Formula	Symmetry	System	Theory	Remark	Result
Pt3Sn/a-HfO2 interface, with 2 interfacial O atoms per nm²	-	-	ML-r²SCAN	a learned potential made the glass	unrelaxed work of separation 2.0 J/m²
Tc3Sb	I-42m, tetragonal	-	ML-r²SCAN	-	shear modulus 75 GPa
Ce4PuS10	I4/mmm, tetragonal	-	ML-HSE	-	predicted band gap 1.1 eV
ZrVCu2Si2	P3m1, trigonal	-	ML-r2SCAN+rVV10	-	bulk modulus 153 GPa
non-crystalline 41.4SiO2·40.2HfO2·18.3Al2O3	-	-	ML-r2SCAN+rVV10	a learned potential made the glass	Young's modulus 107 GPa
Rb14In4O13	P21/c, monoclinic	-	ML-r²SCAN	-	hole mass 24 m_e
single-layer SnSe2 contacted by Al(111)	-	-	ML-r2SCAN+rVV10	-	unrelaxed work of separation 4.9 J/m²
Ni3GaAs2	P63/mmc	-	ML-r²SCAN	-	phonon-limited resistivity at 300 K 16 μΩ cm
Ca6Ga22GeSb2Pt5	Amm2, orthorhombic	-	ML-r²SCAN	-	energy of formation -0.6 eV/atom
potassium in palladium at 700 K	-	-	ML-r²SCAN	-	free energy of segregation to grain boundaries -0.9 eV
AmSb3O9	Cmcm	(131) surface	ML-r2SCAN+rVV10	-	ionization energy 6.2 eV
TiO2(001) (brookite structure) with an Os(0001) overlayer	-	-	ML-r2SCAN+rVV10 with HSE06 band edges	-	electron barrier 0.8 eV
TaMnRh6	P4/mmm, tetragonal	-	ML-r²SCAN	-	plasma frequency 4.7 eV
Ba6Ta2O11	P1	-	ML-HSE	-	electronic permittivity 3.7
L12 NbRh3(100) contact to 4H-CdBr2(0001) [4H polytype], coincidence cell 2	-	-	ML-r2SCAN+rVV10 with HSE06 band edges	this method failed a lab check	electron barrier 0.3 eV
Cs2K3YTe4	R-3, rhombohedral	-	ML-r²SCAN	-	shear modulus 5 GPa
hexagonal YB2(10-11) contact to ferroelectric orthorhombic HfO2(100)	-	-	ML-r2SCAN+rVV10 with HSE06 band edges	this method failed a lab check	electron barrier 1.5 eV
Lu2SiSe	I41/amd, tetragonal	(103) surface	ML-r²SCAN	-	work function 3.9 eV
Sr2CoAlO6	Fm-3m, cubic	(100) surface	ML-GGA-PBEsol	-	surface energy 1.2 J/m2
bcc Co	-	Fe in dilute solid solution	ML-r²SCAN	-	heat of solution from its element 0.0 eV
non-crystalline As46Te54	-	-	an ML model of a learned potential	-	density 5.4 g/cm³
orthorhombic AlInN2(010) [wurtzite (10-10)] on rhombohedral MoS2(0001)	-	-	ML-r2SCAN+rVV10 with HSE06 band edges	-	valence offset (film less substrate) -0.3 eV
TiVH	P-6m2, hexagonal	-	ML-r2SCAN+rVV10	-	bulk modulus 150 GPa
non-crystalline 75TiO2·19.4B2O3·5.6Al2O3	-	-	ML-r2SCAN+rVV10	a learned potential made the glass	density 3.3 g/cm³
Sr	P6/mmm, hexagonal	(11-22) surface	ML-r²SCAN	-	surface energy 0.4 J/m2
GeCu3	P4/nmm, tetragonal	(103) surface	ML-r²SCAN	-	surface energy 1.1 J/m2
NiC2N3	Cmcm, orthorhombic	nitrogen monovacancy (VN)	ML-r2SCAN+rVV10 with HSE06 band edges	further charges may be stable	transition level above valence band (0/-1) 2.4 eV
CaNi2In2	P-3m1, trigonal	-	ML-r2SCAN+rVV10	-	energy of formation -0.3 eV/atom
non-crystalline Hf0.7Si0.3O1.687N0.209	-	-	ML-r²SCAN	a learned potential made the glass	static dielectric constant 14
TiTa4Mo5	P4/mmm, tetragonal	(104) surface	ML-RPBE	-	adsorption energy of H by RPBE -0.8 eV
orthorhombic Ti9Se2(010) with a tetragonal FePt(100) overlayer	-	-	ML-r2SCAN+rVV10	this method failed a lab check	work of separation 3.5 J/m²
Pd2As contact to AlSb(110)	-	-	ML-r2SCAN with HSE06 band edges	this method failed a lab check	electron barrier 1.0 eV